# A fitted model's guesses (not simulated directly)

Task: estimate the ML-r²SCAN+rVV10 result for amorphous SrBiZnO$_x$ (Sr:Bi:Zn = 51:33:16) (remark: a learned potential made the glass).
Answer: E-modulus 45.0 GPa

Task: estimate the ML-r²SCAN+rVV10 result for amorphous C:H (7 at.% H, density 3.365 g/cm³) (remark: a learned potential made the glass).
Answer: E-modulus 723 GPa

Task: estimate the ML-r²SCAN+rVV10 result for a-TiO2–Al2O3 (83.7 mol% TiO2, 16.3 mol% Al2O3) (remark: a learned potential made the glass).
Answer: E-modulus 135 GPa

Q: What does ML-r²SCAN+rVV10 give for amorphous Al55Si40B5 oxynitride with 13% N (remark: a learned potential made the glass)?
A: The E-modulus is 123 GPa.

Task: estimate the ML-r²SCAN+rVV10 result for amorphous Zr66Hf34 oxynitride with 48% N (remark: a learned potential made the glass).
Answer: E-modulus 155 GPa

Task: estimate the ML-r²SCAN+rVV10 result for amorphous Si–O (79 at.% Si and 21 at.% O, density 2.428 g/cm³) (remark: a learned potential made the glass).
Answer: E-modulus 114 GPa

Task: estimate the ML-r2SCAN result for Fe–Co–B glass (45 at.% Fe, 39 at.% Co and 16 at.% B) (remark: a learned potential made the glass; the modulus is about 15% above a fully relaxed glass's).
Answer: E-modulus 170 GPa

Task: estimate the ML-r²SCAN+rVV10 result for amorphous Te53Hf47 oxide (remark: a learned potential made the glass).
Answer: E-modulus 69 GPa

Task: estimate the ML-r²SCAN+rVV10 result for amorphous Hf48Si52 at 2.033 g/cm³ (remark: a learned potential made the glass).
Answer: E-modulus 136 GPa

Q: What does ML-r²SCAN+rVV10 give for amorphous AlSiSrO$_x$ (Al:Si:Sr = 66:22:12) (remark: a learned potential made the glass)?
A: The E-modulus is 105 GPa.

Task: estimate the ML-r²SCAN+rVV10 result for amorphous Si–As–Te–S (13 at.% Si, 36 at.% As, 33 at.% Te and 18 at.% S) (remark: a learned potential made the glass).
Answer: E-modulus 18.2 GPa

Task: estimate the ML-r2SCAN result for W–Al glass (62 at.% W and 38 at.% Al) (remark: a learned potential made the glass; the modulus is about 15% above a fully relaxed glass's).
Answer: E-modulus 197 GPa

Q: What does ML-r²SCAN+rVV10 give for amorphous Ni–N–H (54 at.% Ni, 28 at.% N and 18 at.% H, density 1.937 g/cm³) (remark: a learned potential made the glass)?
A: The E-modulus is 100 GPa.

Task: estimate the ML-r²SCAN+rVV10 result for amorphous lutetium titanium oxide (Ti/(Lu+Ti) = 0.07) (remark: a learned potential made the glass).
Answer: E-modulus 121 GPa

Task: estimate the ML-r2SCAN result for amorphous Fe–Ge–B (51 at.% Fe, 26 at.% Ge and 23 at.% B) (remark: a learned potential made the glass; the modulus is about 15% above a fully relaxed glass's).
Answer: E-modulus 134 GPa

Task: estimate the ML-r²SCAN+rVV10 result for amorphous Hf-Al-O-N (cation ratio Hf:Al = 62:38, N/(N+O) = 0.1) (remark: a learned potential made the glass).
Answer: E-modulus 159 GPa

Q: What does ML-r2SCAN give for amorphous Fe62Mo20P18 (remark: a learned potential made the glass; the modulus is about 15% above a fully relaxed glass's)?
A: The E-modulus is 155 GPa.

Q: What does ML-r²SCAN+rVV10 give for amorphous lanthanum boron lutetium oxide (B/(La+B+Lu) = 0.23, Lu/(La+B+Lu) = 0.12) (remark: a learned potential made the glass)?
A: The E-modulus is 79 GPa.

Task: estimate the ML-r²SCAN+rVV10 result for amorphous SrBHfO$_x$ (Sr:B:Hf = 45:35:20) (remark: a learned potential made the glass).
Answer: E-modulus 64 GPa

Q: What does ML-r²SCAN+rVV10 give for amorphous SiLaTiZrO$_x$ (Si:La:Ti:Zr = 53:24:17:6) (remark: a learned potential made the glass)?
A: The E-modulus is 78 GPa.

Task: estimate the ML-r²SCAN+rVV10 result for amorphous In–Ge–S (32 at.% In, 14 at.% Ge and 54 at.% S) (remark: a learned potential made the glass).
Answer: E-modulus 39.8 GPa

Task: estimate the ML-r2SCAN result for amorphous Fe72Te12Si9B7 (remark: a learned potential made the glass; the modulus is about 15% above a fully relaxed glass's).
Answer: E-modulus 107 GPa

Task: estimate the ML-r²SCAN+rVV10 result for amorphous Ti59Hf24Sr11Ta6 oxide (remark: a learned potential made the glass).
Answer: E-modulus 115 GPa

Task: estimate the ML-r²SCAN+rVV10 result for amorphous B47Hf27Ca26 oxynitride with 6% N (remark: a learned potential made the glass).
Answer: E-modulus 81 GPa